| Compound | Space group | Functional | Result |
|---|---|---|---|
| BaSr2Rh6O12 | P-1 | ML-HSE06 with spin-orbit coupling | predicted bandgap energy 2.59 eV |
| AgMgHgTmTe4 | I-4 | ML-DFT (r2SCAN) | high-frequency dielectric constant ε∞ (r2SCAN) 7.92 |